We used a machine-learned model to estimate what the named method would give for every value below; these are not calculations or measurements. Some random noise has been added.

Method: ML-HSE06; property: interstitial detachment energy (cost of moving the added interstitial far from the cluster, all species neutral); structure: iron at an interstitial site added to a monovacancy with three Bi substituted in its first shell in germanium; value: 1.14 eV.
This section concerns a layer of TiN(001) on a substrate of ZrO2(210) (polar orthorhombic hafnia type) with nitrogen at a dose of 1.2e15 cm^-2 sandwiched between them (remark: not checked against measurements), whose relaxed interfacial work of separation in ML-r²SCAN is 0.2 J m-2.
In ML-r²SCAN, the bulk-to-interface segregation energy associated with interstitial sodium at the junction of a-Zr0.6Tm0.4O1.54N0.17 and Si(001) (remark: an idealized interface; a learned potential made the glass) is about -3.7 eV.
Method: ML-r²SCAN; property: segregation energy (energy change on moving the dopant from inside the semiconductor to its most stable interface site); structure: chromium at an interstitial site at the Si(111) face beneath a layer of Hf5Ge3 (remark: an idealized interface); value: -2.5 eV.
Q: What is the ML-r²SCAN segregation energy (energy change on moving the dopant from inside the semiconductor to its most stable interface site) for the arsenic-on-Si substitution at the interface of SiGe(001) with an overlayer of a-Si0.6Ca0.4O1.16N0.29 (remark: an idealized interface; a learned potential made the glass)? A: -0.36 eV.
The entry for sulfur occupying one Ge site in the interfacial region of Zr2Si (relaxed from COD 2310931)/Ge(111) (remark: an idealized interface) records the ML-r²SCAN solute segregation energy (energy with the dopant at its preferred interface site less that with it in the semiconductor) as about -3.7 eV.
[ML-HSE06] The Eb for neutral defects (> 0 is attractive) for Sr on Cd's site next to interstitial Ti in zinc-blende CdTe (F-43m) is 0.6 eV.
System: the arsenic-aluminum pair (AsGe–AlGe) in diamond-cubic germanium; functional: ML-HSE06; binding energy (positive if they attract) (between neutral defects): 1.49 eV.
Note on a vacancy of C next to Ag on Si's site in 4H-SiC (P63mc): complex binding energy (positive if bound) for neutral defects with ML-HSE06 is 5.3 eV.
The ML-r²SCAN impurity-modified work of separation for Au(001) deposited over chlorine at a dose of 1.3e15 cm^-2 on lithium niobate-type LiTaO3(10-10) (remark: not checked against measurements) is about 0.4 J m-2.
Method: ML-HSE06; property: binding energy (positive if they attract) (between neutral defects); structure: F on Se's site next to interstitial B in 2H-WSe2 (P63/mmc); value: 3.1 eV.
The table lists the ML-HSE06 cumulative binding energy for a vacant site bordered by one Zn and two Mg in substitutional positions in diamond cubic Si (Fd-3m) (remark: all defects neutral) as 5.6 eV.
We consider sulfur in an interstitial position next to substitutional zirconium in diamond-cubic Ge (Fd3̄m), for which the ML-HSE06 pairing energy for neutral pair from neutral constituents (> 0 is attractive) is 1.88 eV.
